Surrogate-model predictions

Calculations on Fddd RuAl₂(001) with a P-42₁m BaTe₃(101) overlayer with ML-predicted r²SCAN+rVV10 yield a work of interfacial separation of 1.35 J m-2.
Calculations on P-6m2 MoP(10-10) with an I4/mmm In(101) overlayer with ML-predicted r²SCAN+rVV10 yield a work of interfacial separation of 1.44 J m-2.
Calculations on NiAl(110) on N-ended Ta2N(11−21) (ε-Fe2N structure) with ML-predicted r²SCAN+rVV10 (remark: this method has passed no lab check, and failed one on pairs that react) yield a work of separation (WoS) of 2.51 J m-2.
With ML-predicted r²SCAN+rVV10, we obtain for C2/m Y₂Si₂O₇(010) with a Pm-3m ZrRu(100) overlayer (remark: this method failed a lab check: work of separation) a work of interfacial separation of 1.74 J m-2.
With ML-predicted r²SCAN+rVV10, we obtain for I4₁/amd YPO₄(100) with a Fm-3m Rh(110) overlayer (remark: this method failed a lab check: work of separation) a work of interfacial separation of 0.94 J m-2.
With ML-predicted r²SCAN+rVV10, we obtain for P6₃/mmc Zr₃Al₃C₅(0001) with an Im-3m Na(100) overlayer a work of interfacial separation of 1.04 J m-2.
Calculations on P4bm Ba₂TiSi₂O₈(110) with a P6₃/mmc Ta₂AlC(0001) overlayer with ML-predicted r²SCAN+rVV10 (remark: this method failed a lab check: work of separation) yield a work of interfacial separation of 2.35 J m-2.
Calculations on I4/mmm In(001) with a Cmcm YSi(111) overlayer with ML-predicted r²SCAN+rVV10 yield a work of interfacial separation of 1.4 J m-2.
Calculations on P-3m1 SrMg₂As₂(0001) with a F-43m ZnS(111)B overlayer with ML-predicted r²SCAN+rVV10 yield a work of interfacial separation of 1.21 J m-2.
With ML-predicted r²SCAN+rVV10, we obtain for a film of Sb(0001) on ReB₂(11−20) (rhenium diboride type) (remark: this method has passed no lab check, and failed one on pairs that react) a work of separation (WoS) of 1.91 J m-2.
With ML-predicted r²SCAN+rVV10, we obtain for P-6m2 TaN(10-10) on Pm-3m SmRh(110) a work of interfacial separation of 2.54 J m-2.
Calculations on Pnma LaGaO₃(110) with a Cmcm BaPdS₂(110) overlayer with ML-predicted r²SCAN+rVV10 yield a work of interfacial separation of 0.75 J m-2.
With ML-predicted r²SCAN+rVV10, we obtain for Pm-3n Mo₃Si(100) with a P6₃/mmc NiSb(0001) overlayer a work of interfacial separation of 4.38 J m-2.
With ML-predicted r²SCAN+rVV10, we obtain for Cmcm CrB(010) on Fm-3m Rb2Se(110) (remark: this method failed a lab check: work of separation) a work of interfacial separation of 0.85 J m-2.
With ML-predicted r²SCAN+rVV10, we obtain for P-3m1 MgO₂H₂(0001) with a Fm-3m Th(111) overlayer (remark: this method failed a lab check: work of separation) a work of interfacial separation of 0.53 J m-2.
With ML-predicted r²SCAN+rVV10, we obtain for P-31m Ta₂N(10-10) with a P6₃/mmc Hf(10-10) overlayer a work of interfacial separation of 4.26 J m-2.
Calculations on Ccce AuSn₄(110) with a Fm-3m Ir(110) overlayer with ML-predicted r²SCAN+rVV10 yield a work of interfacial separation of 3.49 J m-2.
With ML-predicted r²SCAN+rVV10, we obtain for I4/mmm TaNi2(112) on F-43m InSb(110) (remark: this method failed a lab check: work of separation) a work of interfacial separation of 2.18 J m-2.
Calculations on Pnma Cr3C2(001) on P6/mmm TiB2(10-11) with ML-predicted r²SCAN+rVV10 yield a work of interfacial separation of 4.57 J m-2.
With ML-predicted r²SCAN+rVV10, we obtain for I4₁/amd YPO₄(100) with an I4/mmm Pt₂Si(101) overlayer (remark: this method failed a lab check: work of separation) a work of interfacial separation of 0.64 J m-2.
With ML-predicted r²SCAN+rVV10, we obtain for P6₃/mmc WS₂(0001) with a R-3m Sb(0001) overlayer (remark: this method failed a lab check: work of separation) a work of interfacial separation of 0.27 J m-2.
Calculations on I4/m Hf₅Te₄(110) with a Pnnm Pd₂B(110) overlayer with ML-predicted r²SCAN+rVV10 yield a work of interfacial separation of 1.65 J m-2.
With ML-predicted r²SCAN+rVV10, we obtain for P-3m1 BaMg₂P₂(10-11) with a P4/mbm Mo₃B₂(110) overlayer (remark: this method failed a lab check: work of separation) a work of interfacial separation of 1.99 J m-2.
With ML-predicted r²SCAN+rVV10, we obtain for Pnma NiGe(001) on Pnnm CrB4(001) a work of interfacial separation of 3.14 J m-2.